crystal & symmetry & method & elastic constant (C33) [GPa] \\
\hline
Pr2Ni2Te & P4/mbm & ML-r2SCAN meta-GGA & 106 \\
orthorhombic AuLa2Ge & Amm2 & ML-r2SCAN meta-GGA & 104 \\
hexagonal Mo3CsTe3 & P63/m & ML-r2SCAN+rVV10 & 175 \\
Ba3Ag2As4 & C2/m & ML-r2SCAN meta-GGA & 80 \\
Pd2MgIr4Ti3 & P-4m2 & ML-r2SCAN meta-GGA & 299 \\
Ag2Zn3O8 & C2/m & ML-r2SCAN+U & 191 \\
tetragonal Ga5ZnSc4 & P4/m & ML-r2SCAN meta-GGA & 148 \\
Mn2CuBe7Al2 & R-3m & ML-r2SCAN meta-GGA & 309 \\
tetragonal Ni6FeRe & P4/mmm & ML-r2SCAN meta-GGA & 314 \\
monoclinic V3Te4S2 & C2/m & ML-r2SCAN+rVV10 & 71 \\
orthorhombic IrCuBi2O8 & Cmmm & ML-r2SCAN meta-GGA & 317 \\
monoclinic ordered Mg0.5Cd0.5Te0.25Se0.75 & C2 & ML-r2SCAN+rVV10 and r2SCAN & 68 \\
Ca3Te2 & R32 & ML-r2SCAN meta-GGA & 58 \\
orthorhombic Nb14Sr4O23 & Cmmm & ML-r2SCAN meta-GGA & 325 \\
La3AgGa & Cmcm & ML-r2SCAN meta-GGA & 66 \\
orthorhombic InY5S4 & P212121 & ML-r2SCAN+rVV10 & 139 \\
orthorhombic TiLa2N3H & Pmna & ML-r2SCAN meta-GGA & 232 \\
hexagonal Zn3Mg3Ba & P63/m & ML-r2SCAN meta-GGA & 72 \\
hexagonal YbV4C2S & P-6m2 & ML-r2SCAN meta-GGA & 295 \\
tetragonal B2NbIn & P4/mmm & ML-r2SCAN meta-GGA & 215 \\
Sc6Mn5Sb & P2/m & ML-r2SCAN meta-GGA & 117 \\
Ag2HgSnSe4 & I-42m & ML-r2SCAN+rVV10 & 62 \\
orthorhombic FeEr2Ge2 & Pmmn & ML-r2SCAN meta-GGA & 170 \\
tetragonal ordered Mg0.25Zn0.75Se & I-42m & ML-r2SCAN meta-GGA & 83 \\
tetragonal RhTi4Si & P4/mcc & ML-r2SCAN meta-GGA & 226 \\
tetragonal Rh2SrB2 & I4/mmm & ML-r2SCAN meta-GGA & 123 \\
SiNiIr & P63/mmc & ML-r2SCAN meta-GGA & 427 \\
hexagonal Sr5Sb3 & P63/mcm & ML-r2SCAN+rVV10 & 50 \\
hexagonal Rb2Bi2Al2S3Zn8 & P-62c & ML-r2SCAN+rVV10 & 59 \\
Pt3Bi4Te2 & P31m & ML-r2SCAN meta-GGA & 53 \\
trigonal ordered Si2.5Sn2.5Sb2Mo & P-3m1 & ML-r2SCAN meta-GGA & 84 \\
Mg2Si2AsN3 & C2 & ML-r2SCAN meta-GGA & 232 \\